Formula & Symmetry & Method & Remark & Highest optical phonon frequency at Γ [cm-1] \\
\hline
trigonal Ag2Li14Pb3O14 & P321, trigonal & ML-r2SCAN & without LO-TO splitting & 649 \\
cubic NiHf(BO3)2 & F-43m, cubic & ML-r2SCAN+U & without LO-TO splitting & 1110 \\
triclinic Ba4La3F17 & P1, triclinic & ML-r2SCAN & without LO-TO splitting & 414 \\
monoclinic Li7GdB4O11 & P2_1/c, monoclinic & ML-r2SCAN & without LO-TO splitting & 1419 \\
monoclinic BaSbO2F & P2_1/m, monoclinic & ML-r2SCAN & without LO-TO splitting & 659 \\
EuPS3 & P21/c & ML-r2SCAN & without LO-TO splitting & 605 \\
monoclinic CH8BeF4KNO & P2_1/c, monoclinic & ML-r2SCAN+rVV10 & without LO-TO splitting & 3696 \\
Sr2O(OH)2 & P-3m1 & ML-r2SCAN+D4 & without LO-TO splitting & 3775 \\
monoclinic Sn3Sb18Te30As4Ru & Cm, monoclinic & ML-r2SCAN+rVV10 & without LO-TO splitting & 199 \\
monoclinic CsTiSbO4 & P2_1/m, monoclinic & ML-r2SCAN & without LO-TO splitting & 856 \\
rhombohedral La2MgMnO6 & R-3, rhombohedral & ML-PBEsol+U & without LO-TO splitting & 702 \\
tetragonal Sn4Se3S & I-4m2, tetragonal & ML-r2SCAN+rVV10 & without LO-TO splitting & 204 \\
tetragonal Nd2MgPd2 & P4/mbm, tetragonal & ML-r2SCAN & without LO-TO splitting & 195 \\
cubic NdRh3O6 & Ia-3, cubic & ML-r2SCAN & without LO-TO splitting & 611 \\
LiNdF4 & P-1 & ML-r2SCAN & without LO-TO splitting & 529 \\
trigonal Sr2HfMg4O8 & P-3m1, trigonal & ML-r2SCAN0 & without LO-TO splitting & 738 \\